# Output of a DFT surrogate for materials that may not exist (not first-principles results)

When the a-Zr$_{0.8}$Ga$_{0.2}$O$_{1.9}$/monolayer WSe$_{2}$ heterojunction is calculated with ML-r²SCAN with hybrid band edges (remark: a learned potential made the glass; this method failed a lab check), the electron injection barrier is 1.03 eV.
We ran ML-r2SCAN on Zr$_{8}$Ta$_{2}$SiSnMo(100) in Cmmm and found that its workfunction is 3.58 eV.
When Sr$_{3}$Cu$_{18}$Ge$_{13}$Pt$_{3}$ in Pmm2 is calculated with ML-r²SCAN+rVV10, the bulk modulus K is 113 GPa.
We ran ML-r²SCAN+rVV10 on Fe$_{4}$Co$_{6}$Hg$_{5}$Te$_{8}$Se$_{12}$ in P4/mmm and found that its bulk modulus K is 49.1 GPa.